Rough figures, taken from calculations and perturbed at random

4H-SiC, first-neighbour pair formed by a single O interstitial and interstitial N
functional: approximate HSE06
remark: N_i–O_i can rearrange into a lower defect; the host may rearrange around N_i–O_i(+1)
position of the +2/+1 level above the VBM: 0.61 eV